None of the values below was calculated or measured; each is a machine-learned estimate of what the named method would yield. Some random noise has been added.

ML-predicted r2SCAN predicts the impurity-modified work of separation for the Ti(0001)/Bi$_{2}$O$_{3}$($\bar{1}$01) interface after the addition of 2.5e14 Cl atoms per square centimetre (remark: not checked against measurements) to be 4.12 J m⁻².
We consider a pair made of substitutional silver on the silicon site and substitutional lithium on the silicon site (Ag_Si–Li_Si) in zinc-blende SiGe (ordered alloy structure), for which the ML-predicted HSE06 binding energy Eb (neutral pair from neutral constituents, > 0 is attractive) is 1.0 eV.
This section concerns an extra Ti atom between lattice sites at the junction of MoAl$_{5}$ and Si(111) (remark: an idealized interface), whose segregation energy (energy change on moving the dopant from inside the semiconductor to its most stable interface site) in ML-predicted r2SCAN is about -1.13 eV.
Next is CoSi(110) covered first with Mg at a coverage of 0.88 ML and then with Sn(100) (remark: this method has passed no lab check, and failed one on pairs that react), where ML-predicted r2SCAN+rVV10 puts the relaxed separation energy per unit area at about 1.53 J m⁻².
For the Rh(001)/LiNbO$_{3}$(11$\bar{2}$0) junction incorporating 0.82 ML of Cr (remark: this method failed a lab check: a work of adhesion's change between two substrates), ML-predicted r2SCAN+rVV10 gives the relaxed film-substrate work of separation as 2.6 J m⁻².
Property: separation energy per unit area (after relaxation, impurity kept on the side that minimizes the energy); system: Ag(111) on TaN-terminated Ta$_{2}$N($\bar{1}$2$\bar{1}$1) with 1/2 ML of C between them (remark: this method has passed no lab check, and failed one on pairs that react); ML-predicted r2SCAN+rVV10 value: about 1.4 J m⁻².
Going by ML-predicted r2SCAN+rVV10, the film-substrate work of separation (including relaxation, with the impurity remaining on the surface where it is more stable) for an interface holding N impurities at 2.0e14 cm⁻² between Mo(110) and Co-terminated CoSi(111) (remark: this method has passed no lab check, and failed one on pairs that react) should be 3.9 J m⁻².
Modelling the vacancy-centred SnBe3V cluster in diamond cubic Si with ML-predicted HSE06, one finds that the total association energy (energy released when the vacancy and all dopants come together, all species neutral) is 5.6 eV.
Note that the ML-predicted r2SCAN+rVV10 relaxed work of separation for Cd(0001) on Al-terminated Ti$_{2}$AlN(0001) with C at an areal density of 11.2 nm^-2 where the two meet (remark: this method has passed no lab check, and failed one on pairs that react) is 0.7 J m⁻².
Next is an interface between NbAl$_{3}$ (D022) and Si(001) containing a single Al interstitial (remark: an idealized interface), where ML-predicted r2SCAN puts the energy of segregation (dopant at the optimal interface site minus dopant in the semiconductor) at -1.72 eV.
This section concerns W(110) on LaScO$_{3}$(100) with a sheet density of 7.7e14 Cl atoms per cm² where the two meet (remark: not checked against measurements), whose relaxed separation energy per unit area in ML-predicted r2SCAN is 0.17 J m⁻².
With exchange and correlation described by ML-predicted r2SCAN, the interfacial work of separation (both surfaces relaxed, impurity retained by the one that binds it more strongly) for GaN(10$\bar{1}$0) covered first with O at 0.83 monolayer coverage and then with Nb(110) (remark: not checked against measurements) is 0.94 J m⁻².
Entry for an interstitial Zr atom bound to the As4V complex in diamond cubic Si (Fd-3m) (remark: all defects neutral): ML-predicted HSE06 interstitial-to-cluster binding energy = 1.8 eV.
Estimated segregation energy per atom (most stable interface position minus a position inside the semiconductor) for interstitial B at the buried interface of NbSi$_{2}$ (CrSi2 type)-covered SiGe(001) (remark: an idealized interface) (ML-predicted r2SCAN): -3.9 eV.
